Surrogate-model predictions

Compound & Method & Remark & Result \\
\hline
Mg$_{3}$NF$_{3}$(100)/OsP$_{2}$(101) & ML-predicted r²SCAN+rVV10 & - & work of separation per unit area 1.32 J m-2 \\
interface between Al$_{3}$Sc(111) and Ta-ended 211 MAX-structured Ta$_{2}$AlC(0001) & ML-predicted r²SCAN+rVV10 & this method has passed no lab check, and failed one on pairs that react & interface separation energy 3.94 J m-2 \\
TaB(010)/FeB(110) & ML-predicted r²SCAN+rVV10 & - & work of separation per unit area 4.75 J m-2 \\
LiGa(111)/CaTe(100) & ML-predicted r²SCAN+rVV10 & this method failed a lab check: work of separation & work of separation per unit area 0.43 J m-2 \\
BaI$_{2}$(101)/CaSb$_{2}$O$_{6}$(10$\bar{1}$1) & ML-predicted r²SCAN+rVV10 & - & work of separation per unit area 0.67 J m-2 \\
Mo$_{2}$C(101)/Co$_{2}$B(110) & ML-predicted r²SCAN+rVV10 & - & work of separation per unit area 4.76 J m-2 \\
interface between Hf(0001) and TaN-ended ε-Fe2N-structured Ta$_{2}$N(11$\bar{2}$1) & ML-predicted r²SCAN+rVV10 & this method has passed no lab check, and failed one on pairs that react & interface separation energy 4.55 J m-2 \\
LuPd(100)/NbAs(101) & ML-predicted r²SCAN+rVV10 & - & work of separation per unit area 3.37 J m-2 \\
BaAg$_{5}$(11$\bar{2}$1)/Ni(111) & ML-predicted r²SCAN+rVV10 & - & work of separation per unit area 2.37 J m-2 \\
YPt$_{2}$(111)/ScB$_{12}$(111) & ML-predicted r²SCAN+rVV10 & - & work of separation per unit area 4.8 J m-2 \\
P4/mmm NbIr(101) on Cmcm Fe3Al2Si4(010) & ML-predicted r²SCAN+rVV10 & - & work of separation per unit area 3.66 J m-2 \\
Pnma MoGe2(100) on I4/mmm In(101) & ML-predicted r²SCAN+rVV10 & - & work of separation per unit area 1.74 J m-2 \\
YSi(001)/MgB$_{2}$(10$\bar{1}$1) & ML-predicted r²SCAN+rVV10 & - & work of separation per unit area 1.87 J m-2 \\
I4/mcm Mo5Si3(110) on I4/m Nb5Se4(100) & ML-predicted r²SCAN+rVV10 & - & work of separation per unit area 1.47 J m-2 \\
ZrRh$_{3}$(100)/ScPt$_{3}$(100) & ML-predicted r²SCAN+rVV10 & - & work of separation per unit area 5.6 J m-2 \\
P63/mmc Tb(10-10) on Pm-3m TiIr3(100) & ML-predicted r²SCAN+rVV10 & - & work of separation per unit area 4.72 J m-2 \\
P4/mmm MnPd(110) on Cc Ga2Se3(010) & ML-predicted r²SCAN+rVV10 & this method failed a lab check: work of separation & work of separation per unit area 1.37 J m-2 \\
P63/mmc Hf3Al3C5(0001) on Pnma NiSi(111) & ML-predicted r²SCAN+rVV10 & - & work of separation per unit area 3.66 J m-2 \\
Ag$_{2}$BaSnS$_{4}$(001)/CaIr$_{2}$P$_{2}$(10$\bar{1}$0) & ML-predicted r²SCAN+rVV10 & - & work of separation per unit area 1.24 J m-2 \\
TiGa$_{3}$(112)/Bi$_{4}$Se$_{3}$(0001) & ML-predicted r²SCAN+rVV10 & - & work of separation per unit area 0.79 J m-2 \\
WC(10$\bar{1}$0)/Ni$_{3}$P(100) & ML-predicted r²SCAN+rVV10 & - & work of separation per unit area 3.55 J m-2 \\
TiC(100)/CaBr$_{2}$(010) & ML-predicted r²SCAN+rVV10 & this method failed a lab check: work of separation & work of separation per unit area 0.29 J m-2 \\
YB$_{6}$(110)/In(110) & ML-predicted r²SCAN+rVV10 & - & work of separation per unit area 1.5 J m-2 \\
SrTe(100)/P$_{2}$O$_{5}$(100) & ML-predicted r²SCAN+rVV10 & - & work of separation per unit area 0.39 J m-2 \\